Mg2HfO4 (C2/m), Nb dopant on a Hf site by an ML model of the study of a defect (r2SCAN, against HSE06's band edges) (remark: further charges may be stable) -> defect formation energy at mid-gap under the most favorable growth conditions 0.3 eV